Neural-network predictions (not first-principles results)

crystalline Hf3ZrC4 on amorphous Al2O3 by ML-r2SCAN (remark: a learned potential made the glass) => unrelaxed W_sep 1.5 J m-2
crystalline NbTaC2 on amorphous HfO2 by ML-r2SCAN (remark: a learned potential made the glass) => unrelaxed W_sep 1.8 J m-2
crystalline ReRu gate on Al2O3 by ML-r2SCAN (remark: a learned potential made the glass) => unrelaxed W_sep 1.6 J m-2
PdIr gate on SiO2 by ML-r2SCAN (remark: a learned potential made the glass) => unrelaxed W_sep 0.4 J m-2
Ta3Pd gate on SiO2 by ML-r2SCAN (remark: a learned potential made the glass) => unrelaxed W_sep 1.7 J m-2
crystalline Mo3NbN4 on amorphous ZrO2 by ML-r2SCAN (remark: a learned potential made the glass) => unrelaxed W_sep 2.3 J m-2
BaSn gate on Al2O3 by ML-r2SCAN (remark: a learned potential made the glass) => unrelaxed W_sep 1.6 J m-2
largely disordered AlLu gate on HfO2 by ML-r2SCAN (remark: a learned potential made the glass) => unrelaxed W_sep 3.7 J m-2
crystalline Ir3Ag gate on HfO2, with 4.5 O/nm² at the interface by ML-r2SCAN (remark: a learned potential made the glass) => unrelaxed W_sep 1.9 J m-2
In3Pt on amorphous SiO2 by ML-r2SCAN (remark: a learned potential made the glass) => unrelaxed W_sep 0.1 J m-2
Al3Mo gate on HfSiO4 by ML-r2SCAN (remark: a learned potential made the glass) => unrelaxed W_sep 1.0 J m-2
ScRu gate on HfSiO4, with 7 O/nm² at the interface by ML-r2SCAN (remark: a learned potential made the glass) => unrelaxed W_sep 2.5 J m-2
Pt3Tc gate on ZrO2, with 7 O/nm² at the interface by ML-r2SCAN (remark: a learned potential made the glass) => unrelaxed W_sep 2.5 J m-2
largely disordered BeW gate on HfSiO4 by ML-r2SCAN (remark: a learned potential made the glass) => unrelaxed W_sep 2.3 J m-2
crystalline Mo3Ta on amorphous Al2O3 by ML-r2SCAN (remark: a learned potential made the glass) => unrelaxed W_sep 2.4 J m-2
crystalline Mg3Nb gate on ZrO2 by ML-r2SCAN (remark: a learned potential made the glass) => unrelaxed W_sep 2.6 J m-2
largely disordered BeIr gate on HfO2, with 2 O/nm² at the interface by ML-r2SCAN (remark: a learned potential made the glass) => unrelaxed W_sep 3.3 J m-2
LaTa gate on ZrO2 by ML-r2SCAN (remark: a learned potential made the glass) => unrelaxed W_sep 3.4 J m-2
crystalline Tl gate on Al2O3, with 7 O/nm² at the interface by ML-r2SCAN (remark: a learned potential made the glass) => unrelaxed W_sep 2.2 J m-2
crystalline HfIr gate on HfO2 by ML-r2SCAN (remark: a learned potential made the glass) => unrelaxed W_sep 4.1 J m-2
Cd3Ta gate on HfSiO4 by ML-r2SCAN (remark: a learned potential made the glass) => unrelaxed W_sep 0.5 J m-2
crystalline Hf3AlC4 gate on ZrO2, with 4.5 O/nm² at the interface by ML-r2SCAN (remark: a learned potential made the glass) => unrelaxed W_sep 4.2 J m-2
Al3W gate on HfO2, with 2 O/nm² at the interface by ML-r2SCAN (remark: a learned potential made the glass) => unrelaxed W_sep 2.5 J m-2
crystalline Ti3Mg on amorphous HfO2 by ML-r2SCAN (remark: a learned potential made the glass) => unrelaxed W_sep 3.9 J m-2
crystalline Ta3Ir gate on HfO2, with 2 O/nm² at the interface by ML-r2SCAN (remark: a learned potential made the glass) => unrelaxed W_sep 3.7 J m-2
Al3W gate on HfSiO4, with 2 O/nm² at the interface by ML-r2SCAN (remark: a learned potential made the glass) => unrelaxed W_sep 1.4 J m-2
Fe3Al gate on HfO2 by ML-r2SCAN (remark: a learned potential made the glass) => unrelaxed W_sep 2.3 J m-2
Hf3Al gate on ZrO2 by ML-r2SCAN (remark: a learned potential made the glass) => unrelaxed W_sep 4.0 J m-2
Mo3Pt gate on HfO2 by ML-r2SCAN (remark: a learned potential made the glass) => unrelaxed W_sep 2.7 J m-2
Ta3Si gate on Al2O3 by ML-r2SCAN (remark: a learned potential made the glass) => unrelaxed W_sep 2.0 J m-2
NiW gate on HfO2, with 7 O/nm² at the interface by ML-r2SCAN (remark: a learned potential made the glass) => unrelaxed W_sep 2.6 J m-2
crystalline TiScC2 on amorphous ZrO2 by ML-r2SCAN (remark: a learned potential made the glass) => unrelaxed W_sep 4.3 J m-2